crystal, functional, remark, predicted Tauc gap [eV]
amorphous 68.2GeO2·17.6Ga2O3·14.1MgO, ML-r2SCAN with HSE06's shift, a learned potential made the glass; this method failed a lab check, 3.91
a-Y0.53B0.39Al0.08O0.673N0.551, ML-r2SCAN with HSE06's shift, a learned potential made the glass; this method failed a lab check, 3.97
amorphous 47.1Al2O3·52.9SrO, ML-r2SCAN with HSE06's shift, a learned potential made the glass; this method failed a lab check, 5.16
amorphous Zr92Mg8 oxide, ML-r2SCAN with HSE06's shift, a learned potential made the glass; this method failed a lab check, 5.10
a-Ga16Ge16As38Se30, ML-r2SCAN with HSE06's shift, a learned potential made the glass; this method failed a lab check, 0.98
a-Si12Sb28Se56S4, ML-r2SCAN with HSE06's shift, a learned potential made the glass; this method failed a lab check, 1.65
amorphous 64.1ZrO2·27.2SiO2·8.7Y2O3, ML-r2SCAN with HSE06's shift, a learned potential made the glass; this method failed a lab check, 5.36
a-P16Te84, ML-r2SCAN with HSE06's shift, a learned potential made the glass; this method failed a lab check, 0.49
amorphous Ti79Ta11Si10 oxide, ML-r2SCAN with HSE06's shift, a learned potential made the glass; this method failed a lab check, 4.11
amorphous 72.3SiO2·23ZnO·4.7La2O3, ML-r2SCAN with HSE06's shift, a learned potential made the glass; this method failed a lab check, 5.85
amorphous Hf76Sc19Si5 oxide, ML-r2SCAN with HSE06's shift, a learned potential made the glass; this method failed a lab check, 5.52
amorphous Hf88W12 oxide, ML-r2SCAN with HSE06's shift, a learned potential made the glass; this method failed a lab check, 4.26